A fitted model's guesses:

Formula & Method & Remark & Electron barrier from the first layer into the second [eV] \\
\hline
junction between In0.5625Ga0.4375As0.375P0.625 and Mg0.9375Cd0.0625Se, pseudomorphic on GaAs(110) & ML-HSE06+SOC & this method failed a lab check & 0.37 \\
junction between ZnSe0.6875S0.3125 and Cd0.125Mg0.875S0.9375Se0.0625, pseudomorphic on GaAs(001) & ML-HSE06+SOC & this method failed a lab check & 0.27 \\
junction between AlP and Ga0.6875In0.3125P, pseudomorphic on GaP(001) & ML-HSE06+SOC & this method failed a lab check & 0.51 \\
In0.25Ga0.75Sb/GaAs0.5625Sb0.4375 on InP(001) & ML-HSE06+SOC & this method failed a lab check & -0.28 \\
junction between Si0.65625Ge0.28125Sn0.0625 and Si0.4375Ge0.46875Sn0.09375, pseudomorphic on Si0.75Ge0.25(001) & ML-HSE06+SOC & this method failed a lab check & 0.06 \\
junction between Ga0.5625In0.4375Sb and InP, pseudomorphic on In0.25Al0.75Sb(001) & ML-HSE06+SOC & this method failed a lab check & -0.30 \\
junction between Ga0.9375Al0.0625N and Ga0.875In0.125N, pseudomorphic on Al0.1875Ga0.8125N(0001) & ML-HSE06+SOC & this method failed a lab check & -0.44 \\
Si0.65625Ge0.21875Sn0.125/Ge on Ge(110) & ML-HSE06+SOC & this method failed a lab check & 0.20 \\
junction between Ga0.25In0.75As and In0.1875Al0.5625Ga0.25As, pseudomorphic on AlP(001) & ML-HSE06+SOC & this method failed a lab check & 0.56 \\
Mg0.0625Cd0.0625Zn0.875O/GaN on Al0.5Ga0.5N(0001) & ML-HSE06+SOC & this method failed a lab check & 0.47 \\
junction between ZnSe and Mg0.5Zn0.5Se, pseudomorphic on InP(001) & ML-HSE06+SOC & this method failed a lab check & 0.25 \\
junction between GaSb0.75As0.25 and InAs, pseudomorphic on InAs0.75P0.25(110) & ML-HSE06+SOC & this method failed a lab check & -0.60 \\
Ge/Al0.3125Ga0.6875As0.75Sb0.25 on In0.375Ga0.625As(001) & ML-HSE06+SOC & this method failed a lab check & 0.37 \\
junction between InAs and Cd0.375Mg0.625S0.625Se0.125Te0.25, pseudomorphic on InP(001) & ML-HSE06+SOC & this method failed a lab check & 0.90 \\
Al0.1875Ga0.8125N/InAs on AlN(0001) & ML-HSE06+SOC & this method failed a lab check & -1.10 \\
junction between Ge0.3125Si0.6875 and Ge0.6875Si0.3125, pseudomorphic on Si0.75Ge0.25(110) & ML-HSE06+SOC & this method failed a lab check & 0.11 \\
junction between InP0.375As0.625 and Ga0.125In0.875As, pseudomorphic on InP(110) & ML-HSE06+SOC & this method failed a lab check & -0.16 \\
junction between AlSb0.75As0.25 and MgTe0.5S0.5, pseudomorphic on InAs(001) & ML-HSE06+SOC & this method failed a lab check & 0.09 \\
junction between CdSe and Al0.5625In0.4375As, pseudomorphic on GaSb(110) & ML-HSE06+SOC & this method failed a lab check & 0.27 \\
junction between GaSb0.125As0.875 and Ga0.1875In0.8125As, pseudomorphic on Sn0.625Ge0.375(001) & ML-HSE06+SOC & this method failed a lab check & -0.17 \\
In0.9375Ga0.0625P/In0.875Ga0.125As0.8125P0.1875 on InP(001) & ML-HSE06+SOC & this method failed a lab check & -0.37 \\
junction between Ge0.78125Si0.21875 and Ge0.84375Si0.15625, pseudomorphic on GaAs(110) & ML-HSE06+SOC & this method failed a lab check & 0.01 \\
Si0.78125Ge0.21875/Si0.5Ge0.5 on Si0.25Ge0.75(001) & ML-HSE06+SOC & this method failed a lab check & 0.27 \\
In0.3125Al0.3125Ga0.375Sb/In0.5Al0.5As0.875P0.125 on InP(001) & ML-HSE06+SOC & this method failed a lab check & -0.28 \\
junction between Mg0.75Zn0.25S and Ga0.8125In0.1875As, pseudomorphic on Si0.90625Ge0.09375(001) & ML-HSE06+SOC & this method failed a lab check & -0.47 \\
junction between Al0.5In0.5As and GaSb0.1875As0.8125, pseudomorphic on In0.8125Ga0.1875P(001) & ML-HSE06+SOC & this method failed a lab check & -0.22 \\
junction between GaSb0.5625As0.4375 and Zn0.625Hg0.375Se, pseudomorphic on AlSb(001) & ML-HSE06+SOC & this method failed a lab check & -0.31 \\
junction between ZnTe and In0.5625Ga0.4375As0.3125P0.6875, pseudomorphic on Zn0.125Cd0.875Se(001) & ML-HSE06+SOC & this method failed a lab check & -1.15 \\
In0.1875Al0.125Ga0.6875As/Al0.5Ga0.5As0.75P0.25 on GaAs(001) & ML-HSE06+SOC & this method failed a lab check & 0.30 \\
Hg0.6875Mg0.3125Se/Ge on In0.25Al0.75As(001) & ML-HSE06+SOC & this method failed a lab check & 0.68 \\
junction between AlSb0.4375P0.5625 and Ge0.625Si0.375, pseudomorphic on Al0.625Ga0.375As(001) & ML-HSE06+SOC & this method failed a lab check & 0.04 \\
junction between GaSb0.25As0.75 and Ga0.625In0.375As, pseudomorphic on GaAs(001) & ML-HSE06+SOC & this method failed a lab check & -0.36 \\